Neural-network predictions for real and hypothetical materials

Formula	Symmetry	Theory	Rate of change of the band gap with pressure [meV/GPa]
Y2MgHfO6	R-3	ML-r²SCAN	-2
MnH4C4O6	I222	ML-r²SCAN	-118
B5H3CuN5O2	C2/c	ML-r2SCAN+rVV10	-29
Li3In2BSe6	C2	ML-r2SCAN+rVV10	23
KBaTlHg2Cl8	C2/c	ML-r2SCAN+rVV10	-112
Mg3Cd2Au10Se10S10	P321	ML-r2SCAN+rVV10	-40
Sr4SbAsO	I4mm	ML-r2SCAN+rVV10	-32
Eu3In5O12	Ia-3d	ML-r²SCAN	10
Sr3LaP3	P21/c	ML-r2SCAN+rVV10	-37
Cs2LiMn(CH)6	P21/c	ML-r²SCAN	-5
vanadium(III) bromide	P-1	ML-r2SCAN+U+rVV10	-73
AuGaS2	Pc	ML-r²SCAN	-106